Source of all values: a machine-learned model estimating the named method's output, not calculations or measurements. Some random noise has been added.

Property: pair dissociation energy (energy needed to split the neutral pair into isolated neutral defects); system: Ti at an interstitial site adjacent to Zn on the Ge sublattice in germanium; ML-estimated HSE06 value: 1.9 eV.
Here the total binding energy for the Ge2Sn2V complex in silicon (remark: all defects neutral) is given by ML-estimated HSE06 as about 2.5 eV.
Within ML-estimated HSE06, the pair stabilization energy (energy saved by combining two neutral defects into a neutral complex) for Li substituting for Si and the Fe interstitial on neighbouring sites in Si (Fd-3m) comes to about 2.31 eV.
The table lists the ML-estimated HSE06 interstitial trapping energy for the Al_i defect trapped by a monovacancy with three B substituted in its first shell in Ge (remark: all defects neutral) as 5.34 eV.
For the binding energy (neutral pair relative to its separate neutral parts, positive if bound) for a defect pair in SiGe, ordered as zinc blende (the real alloy is random) with the Bi-on-Si substitution next to the O_Si substitutional defect, the ML-estimated HSE06 value is 0.7 eV.
The ML-estimated HSE06 functional places the interstitial detachment energy (cost of moving the added interstitial far from the cluster, all species neutral) for a single Nb interstitial held at a vacancy whose nearest neighbours include two In in Si (Fd-3m) at 1.74 eV.
Applied to the Ga4V cluster in Ge (Fd-3m) with an interstitial C atom attached, ML-estimated HSE06 gives the sequential binding energy (energy with which the preformed neutral cluster holds one further neutral interstitial) as 5.1 eV.
ML-estimated HSE06 | germanium containing one Cu atom in an interstitial position attached to the vacancy-centred Mg3V cluster (remark: all defects neutral) | incremental interstitial binding energy | 2.3 eV
Property: vacancy-dopant cluster binding energy (amount by which the neutral cluster lies below all its isolated neutral parts); system: a vacancy whose nearest neighbours include three S and one N in Ge (Fd-3m); ML-estimated HSE06 value: 8.3 eV.
Estimated defect-defect binding energy for SiGe, ordered as zinc blende (the real alloy is random) with substitutional La on the Si site sitting right next to one Nb atom in an interstitial position (remark: all defects neutral) (ML-estimated HSE06): about 2.49 eV.
We report the ML-estimated HSE06 binding energy (cost of moving the two defects far apart, all species neutral) for the 1NN complex of one Pt atom in an interstitial position with the Ta-on-Ge substitution in SiGe (F-43m) as 2.5 eV.
Method: ML-estimated HSE06; property: defect-pair binding energy; structure: a substitutional Nb atom in the first coordination shell of Nb at a site normally held by Ge in Ge (Fd-3m) (remark: all defects neutral); value: 0.7 eV.
If ML-estimated HSE06 is used for substitutional Fe on the Si site directly beside Sb at a site normally held by Si in SiGe, the resulting neutral binding energy (referenced to the two isolated neutral defects, positive if pairing is favoured) is about 1.4 eV.
With ML-estimated HSE06, the pair binding energy (neutral charge states, negative if unbound) for a single B interstitial with the Ru_i defect as its nearest neighbour in Ge is about 2.3 eV.
